Rough figures, taken from calculations and perturbed at random

{"compound": "θ-Al2O3", "space_group": "C2/m", "system": "v_Al-mediated Sn_Al diffusion, 2- charge state", "method": "approximate r²SCAN", "remark": "The r2SCAN search in the smaller supercell gave a path whose top lies 0.3 eV above this path's highest saddle in that same cell", "migration energy (Em) parallel to [0 1 0] [eV]": 2.74}